Estimated by a model fitted to DFT

1. CuAu-I ordered In0.5Ga0.5As in P-4m2, zirconium at the gallium position next to chlorine at the arsenic position, an ordered alloy: ML-estimated HSE06 binding energy (E_F at midgap, isolated defects minus complex) -0.09 eV
2. garnet YAG, V_O-mediated Cl_O diffusion, +3 charge state: ML-HSE06 migration barrier 1.97 eV
3. theta-Al2O3 in C2/m, As on Al's site next to Hf on Al's site: ML-estimated HSE06 binding energy (E_F at the VBM, isolated defects minus complex) -0.9 eV
4. Cu2O in Pn-3m, N migration by the interstitial mechanism, cuprite, charge -1: ML-predicted HSE06 migration barrier 1.11 eV
5. aluminum nitride (AlN), aluminum-site vacancy next to silicon at the nitrogen position: ML-estimated HSE06 (remark: shallow levels aren't counted) transition level (+3/+4) above E_v 1.21 eV
6. zinc-blende AlAs in F-43m, Ag on Al's site next to Te on As's site: ML-HSE06 binding energy (Ag_Al^× + Te_As^• -> (Ag_Al-Te_As)^•, isolated defects minus complex) 0.35 eV
7. rock-salt titanium carbide, V_Ti-mediated Lu_Ti diffusion: ML-estimated r2SCAN migration barrier 5.29 eV
8. zinc oxide (ZnO), zinc antisite on the oxygen site next to tellurium at the oxygen position: ML-estimated HSE06 binding energy (Te_O^× + Zn_O^•••• -> (Te_O-Zn_O)^••••, isolated defects minus complex) 0.77 eV
9. alpha-calcium fluoride, interstitial carbon atom next to carbon at the calcium position: ML-predicted HSE06 (remark: shallow levels aren't counted) transition level (-5/-4) above E_v 9.05 eV
10. HfO2 in Pca21, Y on Hf's site next to interstitial Hf: estimated HSE06 binding energy (neutral defects, isolated defects minus complex) 4.62 eV
11. silicon (Si), interstitial carbon atom next to an interstitial beryllium atom: ML-HSE06 binding energy (neutral defects, isolated defects minus complex) 2.11 eV
12. 4H-silicon carbide, interstitial iron atom next to a silicon antisite on the carbon site: surrogate HSE06 (remark: shallow levels aren't counted) donor level (0/+1) above E_v 2.32 eV
13. cubic yttrium oxide, lutetium at the yttrium position next to fluorine at the oxygen position: surrogate HSE06 binding energy (F_O′ + Lu_Y^× -> (F_O-Lu_Y)′, isolated defects minus complex) 0.05 eV
14. germanium (Ge), V_Ge-mediated Cu_Ge diffusion, +1 charge state: surrogate r2SCAN migration barrier 0.81 eV
15. ordered zinc-blende Si0.5Ge0.5, Co_i diffusion, +1 charge state: ML-r2SCAN migration barrier 0.6 eV
16. carbon (C) in Fd-3m, fluorine at a substitutional site next to arsenic at a substitutional site: estimated HSE06 binding energy (As_C^• + F_C^• -> (As_C-F_C)^••, isolated defects minus complex) 0.55 eV
17. rutile SnO2 in P42/mnm, Ta on Sn's site next to W on Sn's site: estimated HSE06 (remark: shallow levels aren't counted) double donor level (+1/+2) above E_v 2.32 eV
18. β-silicon nitride, phosphorus at the silicon position next to a nitrogen antisite on the silicon site: estimated HSE06 binding energy (N_Si^× + P_Si^• -> (N_Si-P_Si)^•, isolated defects minus complex) 0.61 eV
19. low quartz (silica), interstitial potassium atom next to arsenic at the silicon position: ML-predicted HSE06 binding energy (As_Si^• + K_i^• -> (As_Si-K_i)^••, isolated defects minus complex) -1.13 eV
20. gallium nitride (GaN), yttrium at the gallium position next to copper at the gallium position: ML-predicted HSE06 (remark: shallow levels aren't counted) double acceptor level (-2/-1) above E_v 1.76 eV
21. wurtzite beryllium oxide, Hf_i diffusion, neutral: surrogate HSE06 migration barrier 1.48 eV
22. 2H-MoS2 in P63/mmc, interstitial Li next to interstitial Ni: ML-HSE06 binding energy (neutral defects, isolated defects minus complex) 0.02 eV
23. ZrSiO4 in I41/amd, Ga migration by the interstitial mechanism, zircon-type, charge +3: ML-predicted r2SCAN migration barrier 0.31 eV
24. h-BN in P63/mmc, C on B's site next to Ta on B's site: estimated HSE06 binding energy (C_B^× + Ta_B′ -> (C_B-Ta_B)′, isolated defects minus complex) 1.49 eV
25. cadmium telluride (CdTe), interstitial fluorine atom next to silver at the cadmium position: estimated HSE06 binding energy (Ag_Cd′ + F_i′ -> (Ag_Cd-F_i)′′, isolated defects minus complex) -0.33 eV
26. monoclinic zirconia, tungsten at the zirconium position next to sodium at the zirconium position: ML-estimated HSE06 binding energy (E_F at the CBM, isolated defects minus complex) -0.25 eV
27. hexagonal lanthanum oxide in P-3m1, interstitial nitrogen atom next to an interstitial carbon atom: ML-HSE06 (remark: shallow levels aren't counted) transition level (-1/+1) above E_v 3.35 eV
28. In2O3 in Ia-3, As migration by the vacancy mechanism, bixbyite, on In's site, paired with a vacancy of In, charge -1: ML-estimated HSE06 migration barrier 2.64 eV
29. gallium phosphide (GaP), titanium at the gallium position next to magnesium at the gallium position: estimated HSE06 (remark: shallow levels aren't counted) acceptor level (-1/0) above E_v 1.36 eV
30. HfZrO4 in Pc, Ca on Hf's site next to Ga on Hf's site, an ordered alloy: ML-predicted HSE06 binding energy (E_F at the CBM, isolated defects minus complex) -0.68 eV
31. C54 titanium disilicide, V_Ti-mediated O_Ti diffusion: ML-estimated r2SCAN migration barrier 3.62 eV
32. monoclinic gallium oxide, interstitial sodium atom next to silicon at the oxygen position: surrogate HSE06 (remark: shallow levels aren't counted) transition level (+1/+3) above E_v 2.1 eV